Rough figures, taken from calculations and perturbed at random.

For B for Si in plane 1 (site 1, with 1 Ti, 1 Ge and 3 Si as neighbours) at a contact of amorphous Ti0.50(Si,Ge)0.50 on Si0.5Ge0.5, sample 1, approximate HSE06 with spin–orbit coupling gives the segregation energy ΔE_seg vs. bulk as about -0.52 eV.
In the approximate r²SCAN description of a Cu–In defect pair (CuZn–InZn) in ZnO, the lowest energy found at a separation of 4.56 Å relative to the nearest-neighbor pair (charge state 0) is 0.10 eV.
The approximate HSE06 number for the E_bind for n-type limit, EF = Ec (> 0 is attractive) of Hf on Zr's site next to Ti on Zr's site in monoclinic ZrO2 (P21/c) is about 0.3 eV.
System: a Ca–Ca defect pair (CaAl–CaAl) in AlN; functional: approximate HSE06; charge-state transition level (-/2-) under the CBM: about 3.7 eV.
Estimated Eb (solute–vacancy, positive = attractive) for Ag-vacancy-assisted migration of Ag-site vanadium in Ag (approximate r²SCAN): about -0.01 eV.
The segregation energy ΔE_seg vs. bulk for B-doped a-Ti₀.₅₀(Si,Ge)0.50/Si₀.₅Ge₀.₅ contact sample 13 (dopant on Si site 1, plane 2, coordination: 1 Ge + 3 Si), according to approximate HSE06 with spin–orbit coupling, is about -0.59 eV.
[approximate HSE06] The energy barrier for three-dimensional migration for Ta migration by the interstitial mechanism in Y3Al5O12 (Ia-3d, garnet, charge +2, unpaired electrons: 1) (remark: By the program's test, r2SCAN's top is a crossing of two electronic states, and not a smooth saddle) is 1.93 eV.
The metastable charge-state transition level (3+/2+) referenced to the VBM obtained with approximate HSE06 for an Al–Si defect pair (AlSi–SiN) in β-Si₃N₄ is 0.53 eV.
The short answer is that the approximate HSE06 metastable charge-state transition level (2+/+) under the CBM for O on N's site next to S on N's site in BN (F-43m) is about 1.74 eV.
Density functional theory with approximate HSE06 puts the site energy when replacing a host atom in the third silicon atomic layer, with the main interface site taken as zero for Sb in place of Ge or Si at the interface of Ge on Si(110) (1.59×10¹⁴ per cm²) at about 0.04 eV.
Going by approximate HSE06, the E_bind for neutral pair from neutral constituents (> 0 is attractive) for an Ag–vacancy defect pair (AgZn–VZn) in ZnO should be about 1.07 eV.
The predicted segregation energy ΔE_seg vs. bulk for Ga for Si in plane 2 (site 3, with 1 Ti and 4 Si as neighbours) at a contact of amorphous Ti0.50Si0.50 on Si, sample 7, using approximate r2SCAN (Ansatz, on VASP's structure), is -1.20 eV.
